Surrogate-model predictions

Within surrogate r2SCAN+rVV10, orthorhombic palladium monosilicide (011) deposited on orthorhombic dinickel silicide (100) is found to have an ideal work of separation of 3.2 J m⁻².
cubic MgAu(110) deposited on monoclinic copper germanium sulfide (010) was studied in surrogate r2SCAN+rVV10 (remark: this method failed a lab check: work of separation), where its ideal work of separation equals 1.18 J m⁻².